ML estimates for known or invented materials (not calculations)

Crystal	Space group	Functional	Predicted band gap [eV]
triclinic Li4Cu4Al8Te15S	P1	ML-HSEsol	2.59
Ca4TeSe3	R3m	ML-DD-r2SCANH with spin-orbit coupling	4.15
triclinic Sc7Re(BO3)8	P-1	ML-hybrid DFT (HSE06)	2.12
K6CdCl8	Fm-3m	ML-hybrid DFT (HSE06)	5.62
trigonal GaPO4	P3_221	ML-hybrid DFT (HSE06)	6.72
TlGeBrF2	P-4m2	ML-hybrid DFT (HSE06)	3.15
Li38H12F10Sb4	P-1	ML-hybrid DFT (HSE06)	1.64
trigonal Li2Sn3B3N3Se4	P321	ML-hybrid DFT (HSE06)	1.22
orthorhombic CsAgCl4	C222_1	ML-hybrid DFT (HSE06)	1.92
rhombohedral SrMg2(PO4)2	R-3	ML-G0W0 with spin-orbit coupling	8.92
Na3Li3U3In6Se13	C2/m	ML-hybrid DFT (HSE06)	0.70
orthorhombic Ba4SrCdTe6	Aea2	ML-hybrid DFT (HSE06)	2.27
tetragonal Zr2Pt2YBi	I-42d	ML-hybrid DFT (HSE06)	0.99
tetragonal MgAl2GeAs4	I-4	ML-hybrid DFT (HSE06)	1.61
trigonal ordered GaSe0.5S0.5	P3m1	ML-DD-RSH-CAM with spin-orbit coupling	2.34
monoclinic LuPaO4	C2/m	ML-HSEsol	4.51
trigonal K3Cr2Br7	P-3m1	ML-hybrid DFT (HSE06)	0.81
tetragonal NaSc6PN	P4/mmm	ML-hybrid DFT (HSE06)	0.00
tetragonal RbBaBiS4	I4mm	ML-hybrid DFT (HSE06)	1.53
CsCu3Se2	C2/m	ML-G0W0 with spin-orbit coupling	1.04
monoclinic NiTl2F8	C2	ML-hybrid DFT (HSE06)	2.58
LiMnPO4	Pnma	ML-hybrid DFT (HSE06)	5.35
LaAgTa2O7	Imma	ML-hybrid DFT (HSE06)	3.21
tetragonal LiGeBO4	I-4	ML-hybrid DFT (HSE06)	6.81
trigonal MnTeS	P-3m1	ML-hybrid DFT (HSE06)	0.00
SnB2O5	P21/c	ML-hybrid DFT (HSE06)	4.52
In2NpCl4F2	C2/m	ML-hybrid DFT (HSE06)	2.78
orthorhombic La5Zn5Si3Sn2Sb5	Imm2	ML-hybrid DFT (HSE06)	0.00
rhombohedral Ag3TeSe3Br	R3m	ML-hybrid DFT (HSE06)	1.70
monoclinic NaTa3O8	Cm	ML-DD-RSH-CAM with spin-orbit coupling	5.71
tetragonal YAlGaSb3	I4/mcm	ML-hybrid DFT (HSE06)	0.00
trigonal GaSCl	P3c1	ML-DD-r2SCANH with spin-orbit coupling	4.92